| crystal | symmetry | case | functional | remark | result |
|---|---|---|---|---|---|
| cadmium orthotellurate (Cd3TeO6) | P21/c | - | ML-HSE | without LO-TO splitting | top zone-centre optical mode 723 cm⁻¹ |
| amorphous Al53Co41B6 oxide | - | - | ML-r2SCAN+rVV10 | a learned potential made the glass | Young's modulus 133 GPa |
| interface of In0.9375Al0.0625Sb0.5P0.5 with In0.5625Al0.4375As0.5Sb0.5 on InAs(001) | - | - | ML-HSE06 with spin–orbit coupling | this method failed a lab check | valence band offset (first layer relative to the second layer) 0.02 eV |
| iron (Fe) | P63/mmc | dilute Hf dopant | ML-r²SCAN | - | ΔH_sol (elemental solute reference) 0.13 eV |